# Output of a DFT surrogate (not calculations)

Calculations on the (001) surface of Ga7Cu4Pd2Rh3 (P4/mmm) with ML-DFT (r2SCAN) yield a surface energy γ of 1.14 J m⁻².
Calculations on W₂ScTlO₈ (C2/c) with ML-DFT (r2SCAN) yield a predicted bandgap energy of 3.28 eV.
With ML-DFT (r2SCAN), we obtain for KMgZrF7 (Cmcm) (remark: without LO-TO splitting) a maximum zone-center phonon frequency (no LO-TO splitting) of 631 cm-1.
Calculations on NbYMg₂O₆ (Pc) with ML-DFT (r2SCAN) yield a m_h* of 4.7 m_0.
Calculations on K₂Te₂ (Pbam) with ML-HSEsol yield a high-frequency dielectric constant ε_∞ of 5.33.
Calculations on a film of C2/m zinc metavanadate (001) on I4/mmm Ca₄As₂O(001) with ML-r2SCAN+rVV10 with HSE06 band edges yield a VBO (ZnV₂O₆ − Ca₄As₂O) of -3.06 eV.
Calculations on Pd₂Cu₃Ga₆HfLa₃ (P4/nmm) with ML-DFT (r2SCAN) yield a formation enthalpy of -0.62 eV per atom.
Calculations on the 1T-TaS₂/palladium diselenide monolayer contact with ML-r2SCAN+rVV10 yield an unrelaxed work of separation W_sep of 0.29 J m⁻².
Calculations on Ga₄NiY (112) (Cmcm) with ML-RPBE yield an energy of hydrogen adsorption with the revised Perdew–Burke–Ernzerhof (RPBE) functional of -0.31 eV.
With ML-DFT (r2SCAN), we obtain for a stack with a mixed oxide of molybdenum (75%) and ytterbium (25%) between amorphous SiO₂ and amorphous HfO₂ (remark: a learned potential made the glass; this method failed a lab check; the HfO2 is largely crystalline) a change in threshold voltage of -0.181 V.
With ML-r2SCAN+rVV10 with HSE06 band edges, we obtain for TiAl(101) on KMgF3(110) (cubic perovskite structure) a φ_Bn of 2.70 eV.
Calculations on the β-Ga₂O₃/β-(InₓGa₁₋ₓ)₂O₃ (x = 0.25) interface, (010) orientation, at the in-plane lattice constant of β-Al₀.₂₅Ga₁.₇₅O₃ with an ML model of a dielectric-dependent hybrid+SOC (remark: this method failed a lab check) yield a VBO (β-Ga₂O₃ − β-In₀.₅Ga₁.₅O₃) of -0.07 eV.
Calculations on the InₓGa₁₋ₓP (x = 0.5)/GaAs₀.₄₃₇₅P₀.₄₃₇₅Sb₀.₁₂₅ interface, (110) orientation, at the in-plane lattice constant of GaAs with ML-HSE06+SOC (remark: this method failed a lab check) yield a CBO (GaAs₀.₄₃₇₅P₀.₄₃₇₅Sb₀.₁₂₅ − In₀.₅Ga₀.₅P) of 0.00 eV.
Calculations on ruthenium aluminide (110) on top of BaO-ended barium zirconate (001) (cubic perovskite structure) with ML-r2SCAN+rVV10 with HSE06 band edges yield a φ_Bn of 1.66 eV.
Calculations on P4̄m2 CdZnTe₂(100) [zincblende (110)] with a R3̄m NaErS₂(101̄4) overlayer with ML-r2SCAN+rVV10 (remark: this method failed a lab check) yield a W_sep of 0.35 J m⁻².
Calculations on Cmcm TiSi2(001) on P42/mnm SnO2(110) with ML-r2SCAN+rVV10 with HSE06 band edges (remark: this method failed a lab check) yield a φ_Bn of -0.42 eV.